Rough figures, taken from calculations and perturbed at random.

The predicted (0/−1) defect level above the top of the valence band for the P(Si)–Ti(Hf) pair in hafnon (hafnium(IV) silicate), using approximate r²SCAN, is 4.9 eV.
System: Se in place of Ge or Si at the interface of Si0.5Ge0.5 on Si(110) (0.6×10¹⁴ per cm²) (remark: the alloy is an ordered stand-in); functional: approximate r²SCAN; solute segregation energy ΔE_seg referenced to a bulk-like site in Si: -0.05 eV.
As for the B(Si)–P(Ge) pair in zincblende SiGe (ordered alloy) (remark: B_Si–P_Ge(0) can rearrange into a lower defect; B_Si(-1) can rearrange into a lower defect), the pairing energy (neutral defects, isolated defects minus complex) with approximate HSE comes out at about 1.5 eV.
Using approximate r²SCAN, we find that the lowest total energy found for defects 4.27 Å apart minus that of the nearest pair in the -1 charge state for the C(O)–Ta(Zr) pair in monoclinic zirconium(IV) oxide is 0.6 eV.
The table lists the approximate r²SCAN (Ansatz, on a learned potential's structure, grain ang: 15, mesh ang: 32, relaxed ang: 10) segregation energy per defect for a Σ3(111) grain boundary in Mo with O in hole 1 and S in hole 3 and its roomy atom taken out and S for its tight atom as about -1.73 eV.
In this work, the pairing energy (Si(Zr) (q = -1) + Vac(O) (q = 0) -> (Si(Zr)–Vac(O)) (q = -1), isolated defects minus complex) for the Si(Zr)–Vac(O) pair in m-zirconium(IV) oxide at the approximate PBE0 level is 0.81 eV.
System: Ni₃C (101̄4) [R3̄c] on a Rb₂PtCl₆ (100) [Fm3̄m] substrate (remark: this method failed a lab check: a barrier's change between two metals on one substrate); functional: approximate r²SCAN+rVV10 with HSE06 band edges; Schottky barrier Φ_n: about 0.54 eV.
The approximate HSE prediction for the pairing energy (Fᵢ (q = -1) + Fᵢ (q = +1) -> (Fᵢ–Fᵢ) (q = 0), isolated defects minus complex) of the Fᵢ–Fᵢ pair in zincblende SiGe (ordered alloy) (remark: F_i–F_i(0) can rearrange into a lower defect; F_i(+1) can rearrange into a lower defect; F_i can rearrange into a lower defect) is 1.00 eV.
